- Ti6PdPt (space group Pm-3), (100) surface: ML-DFT-r2SCAN workfunction 3.79 eV
- Ti8BC7 (210) surface (space group #225): ML-DFT-r2SCAN workfunction 3.80 eV